Task: estimate the ML-r2SCAN+rVV10 result for amorphous Si56Y44 oxide (remark: a learned potential made the glass).
Answer: Young's modulus 89 GPa

Q: What does ML-r2SCAN give for amorphous CoZrIr (atomic ratio Co:Zr:Ir = 73:23:4) (remark: a learned potential made the glass; the modulus is about 15% above a fully relaxed glass's)?
A: The Young's modulus is 132 GPa.

Task: estimate the ML-r2SCAN+rVV10 result for amorphous Hf–Mg–La–O (27.5 at.% Hf, 6.1 at.% Mg, 2.1 at.% La and 64.3 at.% O) (remark: a learned potential made the glass).
Answer: Young's modulus 141 GPa

Q: What does ML-r2SCAN give for amorphous TiAuW (atomic ratio Ti:Au:W = 89:8:3) (remark: a learned potential made the glass; the modulus is about 15% above a fully relaxed glass's)?
A: The Young's modulus is 90 GPa.